## LiCu2Zn [P63/mmc], (10-10) surface
ML-RPBE results
RPBE adsorption energy of CO: -0.54 eV

## MgCd2Zn2S5 [I-4m2]
ML-DD-r2SCANH with spin-orbit coupling results
estimated electronic band gap: 3.48 eV

## PtHg6Cl10 [P-1]
ML-r2SCAN meta-GGA results
heat of formation: -0.75 eV per atom

## non-crystalline (ZrO2)0.46(CaO)0.27(SiO2)0.2(TiO2)0.07
ML-r2SCAN with HSE06's shift results
remark: a learned potential made the glass; this method failed a lab check
estimated Tauc band gap: 4.83 eV

## La0.5Bi0.5Al0.75Sc0.25O3/LaScO3, (001) orientation, at the in-plane lattice constant of BaSn0.5Ti0.5O3
an ML model of a dielectric-dependent hybrid + SOC results
remark: this method failed a lab check
valence band lineup (La0.5Bi0.5Al0.75Sc0.25O3 measured from LaScO3): 0.26 eV

## AcSiBO5 [P31]
ML-r2SCAN meta-GGA results
ε(0): 10.3

## Th3Zr3GaRh [P-3m1]
ML-r2SCAN meta-GGA results
electrical resistivity at 300 K: 67 uOhm cm

## zinc (Zn) [I41/amd], dilute Hf solute
ML-r2SCAN meta-GGA results
enthalpy of dissolution of the solute from its elemental form: -0.18 eV

## cubic Ag(100) on top of orthorhombic CaBr2(100), coincidence cell 3
ML-r2SCAN+rVV10 results
remark: this method failed a lab check
work of interfacial separation: 0.33 J/m²

## B2O3 [Ia-3], O migration by the vacancy mechanism, charge: -2, path: the easiest
ML-r2SCAN on a learned potential's paths results
E_mig: 0.85 eV

## Ca2ZnP2 [Cmc21]
ML-r2SCAN meta-GGA results
high-frequency dielectric constant: 8.3

## KBeScTe3 [Cmcm], Sb on Te's site
an ML model of the study of a defect (r2SCAN+rVV10, against HSE06's band edges) results
remark: further charges may be stable
defect formation energy (DFE) with E_F at the center of the band gap, under defect-favoring growth conditions: 0.73 eV